Estimated by a model fitted to DFT

cubic V3Ge(110) grown on fluorite-type NiSi2(111) | ML-estimated r2SCAN+rVV10 | work of separation per unit area: 4.48 J/m²
tetragonal ZrSiS(001) grown on tetragonal Nb4N5(001) | ML-estimated r2SCAN+rVV10 | work of separation per unit area: 1.12 J/m²
orthorhombic ScGe(010) grown on tetragonal Ti5Te4(110) | ML-estimated r2SCAN+rVV10 | work of separation per unit area: 1.17 J/m²
P63/mmc InGaO3(0001) on Fm-3m HgF2(111) | ML-estimated r2SCAN+rVV10 | work of separation per unit area: 1.38 J/m²
Pm-3m NiAl(110) on I4/mcm V5Si3(110) | ML-estimated r2SCAN+rVV10 | work of separation per unit area: 3.78 J/m²
tetragonal Ta5Si3(101) grown on bcc Nb(110) | ML-estimated r2SCAN+rVV10 | work of separation per unit area: 4.33 J/m²
orthorhombic HfSi(001) grown on fluorite-type NiSi2(111) | ML-estimated r2SCAN+rVV10 | work of separation per unit area: 2.89 J/m²
fluorite CaF2(111) grown on monoclinic ZnWO4(110) | ML-estimated r2SCAN+rVV10 | work of separation per unit area: 0.8 J/m²